compound & space group & case & functional & remark & result \\
\hline
KMg4SnBiTe7 & #6 & - & ML-r²SCAN+rVV10 & - & mh* 0.54 m_0 \\
AlAs/In0.625Al0.375As0.375P0.625 heterojunction on a (001) GaAs substrate & - & - & ML-HSE06 + SOC & this method failed a lab check & conduction-band edge of In0.625Al0.375As0.375P0.625 above that of AlAs 0.07 eV \\
La12BiMg3Al5Se27 & #143 & selenium vacancy defect (Vac(Se)) & an ML model of the study of a defect (r²SCAN, against HSE06's band edges) & further charges may be stable & formation energy of the defect with the Fermi level at mid-gap, under growth conditions that favour it 1.74 eV \\
rhombohedral RbPrSe2(10-11)/cubic In2O3(110) & - & - & ML-r²SCAN+rVV10 with HSE06 band edges & 4f levels left out & valence-band edge of RbPrSe2 above that of In2O3 1.77 eV \\
tetragonal GeO2(100)/kesterite Cu2ZnSnS4(100) & - & - & ML-r²SCAN+rVV10 with HSE06 band edges & - & valence-band edge of GeO2 above that of Cu2ZnSnS4 -2.75 eV \\
Ca3Mn5Cr5B3S2 & Pccm & - & ML-r2SCAN & - & Drude plasma energy ħΩ_p 1.49 eV \\
PuGeO3S & #36 & at 300 K & ML-r²SCAN+rVV10 & - & lattice thermal conductivity without isotope scattering 4.7 W/m·K \\
AcAsSe & #62 & at 300 K & ML-r²SCAN+rVV10 & - & lattice thermal conductivity without isotope scattering 4.3 W/m·K \\
CaUO2I & #11 & - & ML-r²SCAN+U & - & heat of formation -2.88 eV atom⁻¹ \\
Si2Ge5O14 & #62 & - & ML-r²SCAN+U & - & estimated band gap Eg 3.61 eV \\
AgRhSe2 & #166 & - & ML-r2SCAN & - & mh* 1.14 m_0 \\
rhombohedral Ga2O3(0001) grown on perovskite YScO3(100) & - & - & ML-r²SCAN+rVV10 & this method failed a lab check & W_sep 1.84 J m-2 \\
Ge24H32MgN2O10 & P-1 & - & ML-r²SCAN+rVV10 & - & electron band mass 2.06 m_0 \\
Hf2MgTiAl2GeN8 & #82 & - & ML-HSE06 & - & optical dielectric constant 5.55 \\
K solute in Mo at 750 K & - & - & ML-r2SCAN & - & GB segregation free energy -2.26 eV \\
Co2In13 & #2 & (011) surface plane & ML-r2SCAN & - & OH adsorption energy using the regularized-restored SCAN (r²SCAN) functional -0.33 eV \\